Machine-learning estimates, not calculations

Task: estimate the surrogate HSE06 result for the nearest-neighbour configuration of the Re-on-La substitution and Hf at a site normally held by La in hexagonal La2O3.
Answer: binding energy associated with Hf_La(+1) + Re_La(-2) → Hf_La–Re_La(-1) 0.64 eV

Q: What does surrogate HSE06 give for the Be_i-Li_i complex in HfO2 (Pca21)?
A: The binding energy (positive if they attract) (between neutral defects) is 0.53 eV.

Q: What does surrogate r2SCAN give for migration of interstitial P in HfSiO4 (I41/amd) (zircon-type, charge +1)?
A: The hopping barrier for long-range diffusion is 1.1 eV.

Q: What does ML-HSE06 give for the nearest-neighbour configuration of interstitial Cl and Ti at a site normally held by C in C (Fd-3m)?
A: The binding energy, neutral complex from neutral partners is 1.39 eV.

Q: What does ML-estimated HSE06 give for S on the C sublattice immediately neighbouring Be occupying one Si site in 3C-SiC?
A: The complex binding energy for total charge +1 is 2.07 eV.

Task: estimate the ML-r2SCAN result for interstitially diffusing Co with charge +1 in θ-Al2O3.
Answer: migration barrier 0.3 eV

Task: estimate the ML-estimated r2SCAN result for H_i, q = -1 in TiO2 (anatase).
Answer: migration barrier 0.67 eV

Task: estimate the estimated HSE06 result for the As_Ga-Lu_Ga complex in ZB GaAs.
Answer: energy lowering upon pairing, As_Ga(0) + Lu_Ga(0) → As_Ga–Lu_Ga(0) 0.18 eV

Q: What does estimated HSE06 give for the Ba_Ga-Cl_Sb pair in zinc-blende GaSb (F-43m)?
A: The neutral binding energy is 1.63 eV.

Task: estimate the ML-HSE06 result for the As_O-Si_O pair in α-SnO.
Answer: pair binding energy for a Fermi level at the valence band's top 2.02 eV

Task: estimate the ML-HSE06 result for the -1 state of vacancy-assisted Ge on B sites (with V_B) in zinc-blende BAs.
Answer: migration barrier 3.73 eV

Task: estimate the ML-HSE06 result for a Zn atom occupying a Mo site beside a C_S substitution in bulk 2H-MoS2 (remark: shallow levels aren't counted).
Answer: -1/-2 level, VBM-referenced 0.86 eV

Task: estimate the ML-predicted HSE06 result for C on O's site next to a vacancy of Si in quartz (SiO2) (P3221) (remark: shallow levels aren't counted).
Answer: -2/-3 level relative to the VBM 6.82 eV

Q: What does ML-predicted HSE06 give for a complex of Al at an In site and As replacing an In atom in zinc-blende InP?
A: The binding energy when E_F lies at the valence band's top is -0.02 eV.

Q: What does ML-predicted HSE06 give for the Hf-on-Zn substitution immediately neighbouring Zr at a site normally held by Zn in wurtzite ZnO?
A: The binding energy, neutral complex from neutral partners is -0.85 eV.

Q: What does ML-HSE06 give for Nb on B's site next to Zn on B's site in h-BN (P63/mmc)?
A: The binding energy in the neutral charge state is 2.74 eV.

Q: What does ML-estimated HSE06 give for the 1NN complex of substitutional Hf on the Ga site with the Cu-on-Ga substitution in wurtzite GaN (P63mc)?
A: The complex binding energy for total charge +1 is 0.17 eV.

Q: What does ML-estimated HSE06 give for the Cu_W-Fe_i pair in bulk 2H-WS2?
A: The binding energy, neutral complex from neutral partners is 2.93 eV.

Q: What does ML-HSE06 give for the Zn vacancy beside Si replacing a Zn atom in zinc-blende ZnSe?
A: The binding energy evaluated at the conduction band's bottom is 0.87 eV.

Task: estimate the estimated HSE06 result for a single Ni atom replacing Al next to a single Na atom replacing Al in wurtzite AlN (P63mc).
Answer: equilibrium binding energy at the valence band's top 0.41 eV

Q: What does ML-estimated HSE06 give for I in place of one O atom paired with a vacant Ge site in quartz-type GeO2?
A: The energy lowering upon pairing, I_O(+2) + v_Ge(0) → I_O–v_Ge(+2) is 6.61 eV.

Task: estimate the ML-estimated r2SCAN result for Mo on interstitial sites in charge state +3 in CdTe (F-43m) (zinc-blende).
Answer: rate-limiting migration barrier 1.15 eV

Q: What does ML-estimated HSE06 give for the Zr_Ca-V_F pair in CaF2 (Fm-3m)?
A: The defect-pair binding energy for Zr_Ca(+1) + v_F(0) → Zr_Ca–v_F(+1) is 0.97 eV.

Q: What does ML-HSE06 give for a complex of C substituting for O and an O_Zr substitution in monoclinic ZrO2?
A: The reaction energy gain for C_O(+4) + O_Zr(0) → C_O–O_Zr(+4) is 4.42 eV.

Task: estimate the estimated r2SCAN result for migration of interstitial calcium in LaAlO3 (R-3c) (rhombohedral, charge +2).
Answer: hopping barrier for long-range diffusion 1.38 eV

Q: What does surrogate HSE06 give for O on Se's site next to Te on Se's site in 2H-WSe2 (P63/mmc)?
A: The pair binding energy for a Fermi level at mid-gap is 0.1 eV.

Q: What does ML-HSE06 give for the In_Ga substitutional defect paired with Ba substituting for Ga at nearest-neighbour distance in β-Ga2O3?
A: The binding energy in the neutral charge state is 0.06 eV.

Task: estimate the surrogate r2SCAN result for Sn_Zn bound to a nearest-neighbour Zn vacancy, q = -2 in zinc-blende ZnTe.
Answer: migration energy 1.54 eV

Task: estimate the estimated r2SCAN result for Al in interstitial configuration, q = +1 in LiTaO3 (R3c) (rhombohedral).
Answer: rate-limiting migration barrier 1.45 eV

Task: estimate the ML-estimated HSE06 result for a vacancy on the O sublattice immediately neighbouring Ge occupying one Cu site in cuprite Cu2O (remark: shallow levels aren't counted).
Answer: depth of the +1/0 level below the CBM 0.65 eV

Task: estimate the ML-predicted HSE06 result for Al on Sn's site next to interstitial Cr in rutile SnO2 (remark: shallow levels aren't counted).
Answer: thermodynamic charge transition level (+1/0) from the valence band 2.82 eV

Q: What does surrogate HSE06 give for the P_Zr substitutional defect and Zn occupying one Hf site on neighbouring sites in HfZrO4 (Pc) (an ordered alloy)?
A: The pair binding energy for a Fermi level at the host's own trapped hole's level is 0.64 eV.